Estimated by a model fitted to DFT

At the ML-HSE06 level, Y occupying one Zn site adjacent to an empty Ga lattice site in InGaZnO4 (space group P2/m) (an ordered alloy) shows a pair binding energy for a Fermi level at the conduction band's bottom of 1.43 eV.
According to estimated HSE06, the Cu-on-W substitution next to Sc occupying one W site in tungstenite (WS2) (space group P63/mmc) has a binding energy of the -3 complex of -0.26 eV.
At the ML-HSE06 level, N at a site normally held by C and a single Li interstitial side by side in 4H-SiC (space group P63mc) shows a binding energy (positive if they attract) (N_C(+1) + Li_i(-1) → N_C–Li_i(0)) of 1.18 eV.
At the ML-estimated HSE06 level, vanadium at an interstitial site next to a lattice vacancy in C (space group Fd-3m) shows a binding energy (V_C (q = -2) + vanadium_i (q = 0) ⇌ (V_C–vanadium_i) (q = -2), energy cost of separating the pair) of 7.7 eV.
At the ML-predicted HSE06 level, Sc at a site normally held by Hf and interstitial Fe on neighbouring sites in polar orthorhombic HfO2 shows a binding energy (positive if they attract) (between neutral defects) of 3.37 eV.
At the surrogate HSE06 level, Na on Zn's site next to Nb on Zn's site in zinc-blende ZnS shows a binding energy (positive if they attract) (Na_Zn(-1) + Nb_Zn(0) → Na_Zn–Nb_Zn(-1)) of 0.11 eV.
According to estimated HSE06, Ti on the Ga site next to interstitial Ga in monoclinic Ga2O3 has a defect-pair binding energy for Ti_Ga(+1) + Ga_i(+3) → Ti_Ga–Ga_i(+4) of -0.92 eV.
According to estimated HSE06, Sc substituting for Hf in the first coordination shell of a single B atom replacing Hf in HfZrO4 (space group Pc) (an ordered alloy) has an energy gain upon B_Hf(-3) + Sc_Hf(-1) → B_Hf–Sc_Hf(-4) of -0.25 eV.
According to estimated HSE06, Sn at a site normally held by Al paired with Sc on the Al sublattice at nearest-neighbour distance in wurtzite AlN has a binding energy (positive if they attract) (Fermi level at the valence band's top) of -0.02 eV.
At the ML-estimated HSE06 level, Zr substituting for Ge adjacent to the Te-on-Ge substitution in diamond-cubic Ge (space group Fd-3m) shows a Fermi-level-dependent binding energy at the conduction band's bottom of 0.34 eV.
According to ML-HSE06, La on Si's site next to O on N's site in Si2N2O (space group Cmc21) has a Fermi-level-dependent binding energy at the valence band's top of 0.82 eV.
According to ML-estimated HSE06, Be on Zn's site next to Li on Zn's site in wurtzite ZnO (space group P63mc) has a binding energy of the -1 complex of 0.03 eV.
At the estimated HSE06 level, the first-neighbour pair formed by one O atom in an interstitial position and Cl substituting for O in fluorite CeO2 shows a complex binding energy for total charge +1 of 0.25 eV.
According to ML-HSE06, Na in place of one Ga atom beside Li replacing a Ga atom in wurtzite GaN has a complex binding energy with E_F at mid-gap of -0.62 eV.
At the estimated HSE06 level, C at an O site next to interstitial O in alpha-quartz SiO2 (space group P3221) shows a binding energy with pair and constituents neutral of 4.55 eV.
At the estimated HSE06 level, the first-neighbour pair formed by one Ti atom in place of a host Si atom and Al on the Si sublattice in zircon, ZrSiO4 shows a binding energy evaluated at mid-gap of 0.05 eV.
At the ML-predicted HSE06 level, the 1NN complex of Sn on the In sublattice with the Cl_i defect in In0.5Ga0.5As, with In and Ga in alternate (001) planes (the real alloy is mostly random) shows a charge-neutral pair binding energy of 0.73 eV.
At the ML-estimated HSE06 level, Ba substituting for Ge paired with substitutional Si on the Ge sublattice in quartz-type GeO2 shows a pair binding energy for a Fermi level at mid-gap of 0.5 eV.
According to ML-predicted HSE06, Ag on Si's site next to interstitial Ni in diamond cubic Si (space group Fd-3m) has a binding energy (Fermi level at the conduction band's bottom) of 0.87 eV.
According to ML-HSE06, a single Sn atom replacing In directly beside Sr on the In sublattice in zinc-blende InP has an energy lowering upon pairing, Sn_In(+1) + Sr_In(-1) → Sn_In–Sr_In(0) of 0.34 eV.
According to ML-predicted HSE06, O on N's site next to Ti on B's site in bulk hexagonal BN has a binding energy of the neutral pair of 3.07 eV.
At the ML-predicted HSE06 level, the nearest-neighbour configuration of a single Mg atom replacing Be and one F atom in place of a host O atom in wurtzite BeO shows a binding energy (positive if they attract) (F_O(-3) + Mg_Be(0) → F_O–Mg_Be(-3)) of 1.72 eV.
At the ML-HSE06 level, germanium replacing an aluminum atom next to a Li_Al substitution in alpha-Al2O3 (space group R-3c) shows a complex binding energy for total charge -1 of 1.18 eV.
At the surrogate HSE06 level, C on Se's site next to O on Se's site in zinc-blende ZnSe (space group F-43m) shows a reaction energy gain for C_Se(+2) + O_Se(0) → C_Se–O_Se(+2) of 0.36 eV.